Formula  Space group  System  Functional  Remark  Result
Sc3Co7Al2  R-3m  -  ML-r²SCAN  -  predicted band gap 0.00 eV
Cu2HgGe2Te3S3  P-1  Co on Cu's site  ML-HSE  further charges may be stable  transition level above valence band (+1/0) 0.62 eV
CeCoSi  P4/nmm  -  ML-r²SCAN  -  bulk modulus 64 GPa
Ru2S2O7  Fm-3m  -  an ML model of a calculation of effective masses (r2SCAN on HSE06's structure, without spin-orbit coupling)  -  mean hole mass 3.8 mₑ